Neural-network predictions for real and hypothetical materials (not calculations).

| compound | space group | theory | remark | result |
|---|---|---|---|---|
| Cs2 La1 Se6 Sm1 Zr1 | Ccc2 | ML-r2SCAN+rVV10 | - | effective mass of holes 0.79 m_e |
| Ba1 Ca11 La24 O48 | Imm2 | ML-DFT (r2SCAN) | - | enthalpy of formation -3.48 eV per atom |
| interface of AlP1−xSbx (x = 0.625) with InxAl1−xSb (x = 0.5), strained to In0.25Al0.75Sb (001) | - | ML-HSE06 with spin–orbit coupling | this method failed a lab check | Ec(In0.5Al0.5Sb) - Ec(AlP0.375Sb0.625) 0.50 eV |
| C6 Ga4 Hf15 N4 P6 Zr5 | P4/mmm | ML-DFT (r2SCAN) | - | estimated band gap 0.00 eV |
| Al4TePt | Fd-3m | ML-r2SCAN, quasi-harmonic to first order | - | direction-averaged linear expansion coefficient αL(300 K) computed with the r2SCAN functional 11.0 ppm/°C |
| Ca5 Sr1 Te8 | I-4 | ML-r2SCAN+rVV10 | - | plasma frequency 2.14 eV |
| (100) Ge1 In3 Ti12 surface | Pmmm | ML-DFT (r2SCAN) | - | work function 4.03 eV |
| LaMg2Ni3Ag4Mo | P-3m1 | ML-DFT (r2SCAN) | - | enthalpy of formation -0.07 eV per atom |
| Al0.0625Ga0.9375N/In0.0625Ga0.9375N on GaN(0001) | - | ML-HSE06 with spin–orbit coupling | this method failed a lab check | Ec(In0.0625Ga0.9375N) - Ec(Al0.0625Ga0.9375N) -0.25 eV |
| P63/mmc NiSb(10-10) on P31c Si3N4(10-10) | - | ML-r2SCAN+rVV10 | this method failed a lab check | work of separation per unit area 1.36 J/m2 |
| (10-17) Ga4 Ir2 La1 Rh1 surface | R-3m | ML-DFT (r2SCAN) | - | work function 3.97 eV |
| Na2CaHfH8 | I-4 | ML-DFT (r2SCAN) | - | effective mass of holes 2.80 m_e |